Machine-learning estimates, not calculations

compound & symmetry & system & functional & remark & result \\
\hline
monoclinic HfO$_{2}$ & - & H–Li defect pair (H$_\text{i}$–Li$_\text{Hf}$) & surrogate HSE & - & pair binding energy (positive if bound) for Li$_\text{Hf}^{-3}$ + H$_\text{i}^{+1}$ → (Li$_\text{Hf}$–H$_\text{i}$)$^{-2}$ 1.64 eV \\
CaF$_{2}$ & Fm-3m, No. 225 & Sb$_\text{i}$ diffusion, fluorite-type, q = +1 & ML-predicted HSE & - & migration barrier 1.1 eV \\
w-AlN & - & Sn–C defect pair (Sn$_\text{Al}$–C$_\text{Al}$) & surrogate HSE & shallow levels aren't counted & (-4/-3) thermodynamic transition level above the valence band edge 5.23 eV \\
SiGe & F-43m & Nb migration by the interstitial mechanism, ordered zinc-blende, charge +2 & ML-estimated HSE & - & migration barrier 2.09 eV \\
ordered Hf$_{0.5}$Zr$_{0.5}$O$_{2}$ & Pc, No. 7 & Ag$_\text{i}$ diffusion, ordered ferroelectric, q = 0 & ML-predicted HSE & - & migration barrier 1.17 eV \\
ordered In$_{0.5}$Ga$_{0.5}$As & P-4m2, No. 115 & Ti$_\text{i}$ diffusion, ordered zinc-blende, q = +3 & ML-predicted HSE & - & migration barrier 1.29 eV \\
θ-Al2O3 & C2/m & Lu on Al's site next to a vacancy of O & ML-estimated HSE & - & pair binding energy (positive if bound) for Lu$_\text{Al}^{0}$ + V$_\text{O}^{0}$ → (Lu$_\text{Al}$–V$_\text{O}$)$^{0}$ 0.49 eV \\
C & Fd-3m & interstitial Cl next to interstitial Cl & estimated HSE & - & pair binding energy (positive if bound) for E$_{F}$ at the CBM 1.25 eV \\
quartz-type GeO$_{2}$ & - & Ta–C defect pair (Ta$_\text{Ge}$–C$_\text{O}$) & ML-estimated HSE & - & pair binding energy (positive if bound) for C$_\text{O}^{+3}$ + Ta$_\text{Ge}^{+1}$ → (C$_\text{O}$–Ta$_\text{Ge}$)$^{+4}$ -1.01 eV \\
TiN & Fm-3m, No. 225 & V$_\text{N}$-mediated Te$_\text{N}$ diffusion, rock-salt & ML-estimated r²SCAN & - & migration barrier 3.93 eV \\
zinc-blende GaAs & - & N–Cl defect pair (N$_\text{i}$–Cl$_\text{As}$) & ML-predicted HSE & shallow levels aren't counted & (-1/+1) thermodynamic transition level above the valence band edge 1.3 eV \\
monoclinic ZrO2 & P21/c & N on O's site next to Zn on Zr's site & estimated HSE & shallow levels aren't counted & (-3/0) thermodynamic transition level above the valence band edge 2.56 eV \\